1. monoclinic Sr$_5$Ga$_6$O$_{14}$ [P2$_1$/c, monoclinic], $\mathrm{Si_{Ga}}$: ML-hybrid DFT (HSE06) (remark: further charges may be stable) transition level above valence band (+1/0) 4.79 eV